Neural-network predictions for materials that may not exist (not calculations).

We ran ML-r2SCAN+rVV10 on amorphous Si64Li16Sr11Au9 oxide (remark: a learned potential made the glass) and found that its formation energy E_f is -2.83 eV per atom. We ran ML-r2SCAN meta-GGA on B₃₅Co₃₄Hf₂₆Sc₅ glass (remark: a learned potential made the glass) and found that its formation energy E_f is -0.33 eV per atom. When Se₅₉Al₃₁Te₁₀ glass is calculated with ML-r2SCAN+rVV10 (remark: a learned potential made the glass), the formation energy E_f is -0.63 eV per atom. When amorphous Co84Ca9Fe7 is calculated with ML-r2SCAN meta-GGA (remark: a learned potential made the glass), the formation energy E_f is 0.10 eV per atom. When SiO₂-Ta₂O₅-Al₂O₃ glass (27.3 mol% Ta₂O₅ and 16.5 mol% Al₂O₃, balance SiO₂) is calculated with ML-r2SCAN+rVV10 (remark: a learned potential made the glass), the formation energy E_f is -3.00 eV per atom. When amorphous Fe50B42Ga8 is calculated with ML-r2SCAN meta-GGA (remark: a learned potential made the glass), the formation energy E_f is 0.00 eV per atom. When CaO-SiO₂-Al₂O₃ glass (31.4 mol% SiO₂ and 8.1 mol% Al₂O₃, balance CaO) is calculated with ML-r2SCAN+rVV10 (remark: a learned potential made the glass), the formation energy E_f is -3.26 eV per atom. When B₀.₇₃Bi₀.₂₇O₁.₂₅N₀.₁₇ glass is calculated with ML-r2SCAN+rVV10 (remark: a learned potential made the glass), the formation energy E_f is -2.01 eV per atom. We ran ML-r2SCAN+rVV10 on amorphous Ge34Sn11Te55 (remark: a learned potential made the glass) and found that its formation energy E_f is 0.01 eV per atom. When Nb₂O₅-HfO₂-Ta₂O₅ glass (40 mol% HfO₂ and 4 mol% Ta₂O₅, balance Nb₂O₅) is calculated with ML-r2SCAN+rVV10 (remark: a learned potential made the glass), the formation energy E_f is -3.05 eV per atom. When Si₀.₇₅Ca₀.₂₅O₀.₃₆N₀.₉₃ glass is calculated with ML-r2SCAN+rVV10 (remark: a learned potential made the glass), the formation energy E_f is -1.71 eV per atom. We ran ML-r2SCAN meta-GGA on Fe₇₁W₂₀B₉ glass (remark: a learned potential made the glass) and found that its formation energy E_f is 0.22 eV per atom. When Al₂O₃-doped SiO₂ glass (4.2 mol% Al₂O₃) is calculated with ML-r2SCAN+rVV10 (remark: a learned potential made the glass), the formation energy E_f is -2.98 eV per atom. We ran ML-r2SCAN+rVV10 on amorphous Sn39Se34S27 (remark: a learned potential made the glass) and found that its formation energy E_f is -0.30 eV per atom. When Al₅₃Si₄₇ glass (mass density 2.244 g cm⁻³) is calculated with ML-r2SCAN+rVV10 (remark: a learned potential made the glass), the formation energy E_f is 0.21 eV per atom. We ran ML-r2SCAN+rVV10 on amorphous La93P7 oxide (remark: a learned potential made the glass) and found that its formation energy E_f is -3.63 eV per atom. We ran ML-r2SCAN+rVV10 on SiO₂-P₂O₅-BaO glass (23.9 mol% BaO and 13.6 mol% P₂O₅, balance SiO₂) (remark: a learned potential made the glass) and found that its formation energy E_f is -2.92 eV per atom. When Fe₆₄P₃₁B₅ glass is calculated with ML-r2SCAN meta-GGA (remark: a learned potential made the glass), the formation energy E_f is -0.14 eV per atom. We ran ML-r2SCAN+rVV10 on Te₄₄Nb₃₀Ge₂₆ glass (remark: a learned potential made the glass) and found that its formation energy E_f is -0.19 eV per atom. We ran ML-r2SCAN+rVV10 on Mg₀.₅₃Na₀.₄₇O₀.₅₆N₀.₁₄ glass (remark: a learned potential made the glass) and found that its formation energy E_f is -1.90 eV per atom. When Hf₀.₆₈Mg₀.₁₉Al₀.₁₃O₁.₀₆N₀.₄₆ glass is calculated with ML-r2SCAN+rVV10 (remark: a learned potential made the glass), the formation energy E_f is -2.92 eV per atom. We ran ML-r2SCAN+rVV10 on Al₀.₅Si₀.₃₁B₀.₁₉O₀.₉₃N₀.₄₈ glass (remark: a learned potential made the glass) and found that its formation energy E_f is -2.31 eV per atom. We ran ML-r2SCAN meta-GGA on Fe₅₄N₃₉Si₇ glass (remark: a learned potential made the glass) and found that its formation energy E_f is -0.02 eV per atom. When Y₀.₃₄Hf₀.₂₉B₀.₂₂Si₀.₁₅O₀.₉₁N₀.₅₄ glass is calculated with ML-r2SCAN+rVV10 (remark: a learned potential made the glass), the formation energy E_f is -2.70 eV per atom. We ran ML-r2SCAN+rVV10 on amorphous Ba51Si49 oxynitride with 36% N (remark: a learned potential made the glass) and found that its formation energy E_f is -2.44 eV per atom. We ran ML-r2SCAN+rVV10 on Si₅₈Te₂₅Ge₁₇ glass (remark: a learned potential made the glass) and found that its formation energy E_f is 0.14 eV per atom. We ran ML-r2SCAN+rVV10 on Si₀.₆₈Al₀.₃₂O₀.₆₂N₀.₈₂ glass (remark: a learned potential made the glass) and found that its formation energy E_f is -1.89 eV per atom. We ran ML-r2SCAN+rVV10 on ZnO-SnO₂-Al₂O₃-In₂O₃ glass (32 mol% SnO₂, 6.1 mol% Al₂O₃ and 4.4 mol% In₂O₃, balance ZnO) (remark: a learned potential made the glass) and found that its formation energy E_f is -1.84 eV per atom. When ZnO-P₂O₅-TiO₂ glass (17.6 mol% P₂O₅ and 16.5 mol% TiO₂, balance ZnO) is calculated with ML-r2SCAN+rVV10 (remark: a learned potential made the glass), the formation energy E_f is -2.28 eV per atom. We ran ML-r2SCAN+rVV10 on amorphous Nb66La18Si16 oxide (remark: a learned potential made the glass) and found that its formation energy E_f is -3.04 eV per atom. When P₂₈Ni₂₇B₂₃Co₂₂ glass is calculated with ML-r2SCAN meta-GGA (remark: a learned potential made the glass), the formation energy E_f is -0.18 eV per atom. When BaO-Sc₂O₃ glass (30.7 mol% Sc₂O₃, balance BaO) is calculated with ML-r2SCAN+rVV10 (remark: a learned potential made the glass), the formation energy E_f is -3.36 eV per atom.